{"compound": "amorphous Ti0.5Ga0.19Se0.31", "method": "ML-r²SCAN+rVV10", "remark": "a learned potential made the glass", "density (d) [g/cm^3]": 5.14}
{"compound": "ScGeSe3", "space_group": "#162", "system": "(0001) face", "method": "ML-r²SCAN+rVV10", "valence band maximum below the vacuum level [eV]": 6.38}
{"compound": "double perovskite Sr2SmNbO6", "method": "ML-hybrid DFT (HSE06)", "electronic dielectric constant": 4.04}
{"compound": "amorphous Si–C–N (92 at.% Si, 4 at.% C and 4 at.% N, 2.336 g/cc)", "method": "ML-r²SCAN+rVV10", "remark": "a learned potential made the glass", "Young's modulus [GPa]": 122}
{"compound": "lacunar spinel GaMo4Se8", "system": "neutral vacant Se site, under selenium-rich conditions", "method": "ML-DFT (r2SCAN)", "formation energy [eV]": 3.21}
{"compound": "ordered RhGa0.5Al0.5", "space_group": "#107", "method": "ML-DFT (r2SCAN)", "plasma frequency [eV]": 4.53}
{"compound": "ZrSn2O", "space_group": "#65", "method": "ML-DFT (r2SCAN)", "intrinsic resistivity at 300 K [μΩ-cm]": 21.9}
{"compound": "SrTiO3/Sr0.5Pb0.5ZrO3 heterojunction (substrate: LaInO3(001))", "method": "an ML model of a dielectric-dependent hybrid + SOC", "remark": "this method failed a lab check", "valence band discontinuity ΔEv (positive if higher in the first layer) [eV]": -0.36}
{"compound": "YCrTeO6", "space_group": "#163", "system": "neutral vacant Y site, under yttrium-rich conditions", "method": "ML-r²SCAN+U", "formation energy [eV]": 13.86}
{"compound": "Sc4Ga2SeO12", "space_group": "P-1", "system": "at 300 K", "method": "ML-DFT (r2SCAN)", "lattice contribution to thermal conductivity in the isotopically pure limit [W/m·K]": 6.9}
{"compound": "cubic ZnSe2(100) grown on hexagonal MoTe2(0001)", "method": "ML-r²SCAN+rVV10 with HSE06 band edges", "valence band discontinuity ΔEv (positive if higher in the film) [eV]": -0.15}
{"compound": "Ca2Ag5Si", "space_group": "#63", "system": "(130) face", "method": "ML-DFT (r2SCAN)", "workfunction [eV]": 3.56}